Surrogate-model predictions

The complex formed by magnesium-site aluminum and magnesium-site germanium (AlMg–GeMg) in MgO was studied in surrogate HSE (remark: shallow levels aren't counted), where its (3+/+) CTL above the VBM equals 3.88 eV. Ga on P's site next to a vacancy of P in zinc-blende InP [F-43m] was studied in ML-estimated HSE (remark: shallow levels aren't counted), where its (2+/+) CTL above the VBM equals 0.33 eV. The complex formed by zirconium-site beryllium and a nickel interstitial defect (Be_Zr–Ni_i) in monoclinic O2Zr was studied in surrogate HSE (remark: shallow levels aren't counted), where its (+/0) CTL above the VBM equals 1.44 eV. The complex formed by oxygen-site chlorine and a chlorine interstitial defect (Cl_O–Cl_i) in N2OSi2 [Cmc21] was studied in estimated HSE (remark: shallow levels aren't counted), where its (2+/+) CTL above the VBM equals 1.28 eV. B on N's site next to Y on B's site in h-BN [P63/mmc] was studied in ML-predicted HSE (remark: shallow levels aren't counted), where its (0/-) CTL above the VBM equals 3.48 eV. The complex formed by oxygen-site nitrogen and oxygen-site silicon (NO–SiO) in cuprite (Cu2O) was studied in estimated HSE (remark: shallow levels aren't counted), where its (0/-) CTL above the VBM equals 0.98 eV. Within ML-HSE, the complex formed by indium-site beryllium and indium-site tantalum (BeIn–TaIn) in bixbyite In2O3 [Ia-3] (remark: shallow levels aren't counted) is found to have a (2+/+) CTL above the VBM of 0.5 eV. Within ML-estimated HSE, a vacancy of Hf next to interstitial vanadium (V, which isn't a vacancy) in monoclinic HfO2 [P21/c] (remark: shallow levels aren't counted) is found to have a (-/2-) CTL above the VBM of 3.59 eV. Within ML-predicted HSE, the complex formed by a substitutional palladium impurity and a substitutional selenium impurity (PdSi–SeSi) in Si (remark: shallow levels aren't counted) is found to have a (+/0) CTL above the VBM of 0.71 eV. Within estimated HSE, the complex formed by germanium-site fluorine and a nitrogen interstitial defect (F_Ge–N_i) in zinc blende Si0.5Ge0.5 (an ordered alloy) (remark: shallow levels aren't counted) is found to have a (+/0) CTL above the VBM of 0.7 eV. The complex formed by nitrogen-site sulfur and silicon-site titanium (SN–TiSi) in β-N4Si3 was studied in ML-HSE (remark: shallow levels aren't counted), where its (2-/3-) CTL above the VBM equals 5.73 eV. The complex formed by zirconium-site tantalum and a copper interstitial defect (Ta_Zr–Cu_i) in ordered Hf0.5Zr0.5O2 [Pc] (an ordered alloy) was studied in ML-HSE (remark: shallow levels aren't counted), where its (-/2-) CTL above the VBM equals 5.08 eV. I on O's site next to interstitial Na in hexagonal La2O3 [P-3m1] was studied in ML-estimated HSE (remark: shallow levels aren't counted), where its (4+/2+) CTL above the VBM equals 0.79 eV. Si on O's site next to interstitial Na in α-Al2O3 [R-3c] was studied in estimated HSE (remark: shallow levels aren't counted), where its (7+/5+) CTL above the VBM equals 1.17 eV. A vacancy of Si next to interstitial Cl in HfSiO4 [I41/amd] was studied in estimated HSE (remark: shallow levels aren't counted), where its (0/2-) CTL above the VBM equals 2.7 eV. Within surrogate HSE, the complex formed by carbon-site beryllium and silicon-site palladium (BeC–PdSi) in 4H-CSi (remark: shallow levels aren't counted) is found to have a (2-/3-) CTL above the VBM of 3.06 eV.